Estimates for ideal, clean interfaces

{"formula": "cubic TmN(100) covered by tetragonal K2PtCl4(001)", "xc": "ML-predicted r²SCAN+rVV10", "work of separation [J m-2]": 0.3}
{"formula": "hexagonal MoN(10-10) covered by orthorhombic Y3Ge5(011)", "xc": "ML-predicted r²SCAN+rVV10", "work of separation [J m-2]": 2.6}
{"formula": "trigonal Te(10-10) covered by tetragonal Cu2CdSnTe4(103)", "xc": "ML-predicted r²SCAN+rVV10", "work of separation [J m-2]": 0.3}
{"formula": "cubic TiRe(111) covered by hexagonal Be(10-10)", "xc": "ML-predicted r²SCAN+rVV10", "work of separation [J m-2]": 4.9}
{"formula": "Fm-3m Rh(110) on R-3m PdCoO2(01-12)", "xc": "ML-predicted r²SCAN+rVV10", "work of separation [J m-2]": 2.7}
{"formula": "cubic YH2(110) covered by orthorhombic CrB(010)", "xc": "ML-predicted r²SCAN+rVV10", "work of separation [J m-2]": 2.3}
{"formula": "cubic Li3Sb(111) covered by hexagonal Mo2GaC(0001)", "xc": "ML-predicted r²SCAN+rVV10", "remark": "this method failed a lab check: work of separation", "work of separation [J m-2]": 2}
{"formula": "P4132 Nb3Al2C(100) on Fm-3m K2PtCl6(100)", "xc": "ML-predicted r²SCAN+rVV10", "remark": "this method failed a lab check: work of separation", "work of separation [J m-2]": 1.6}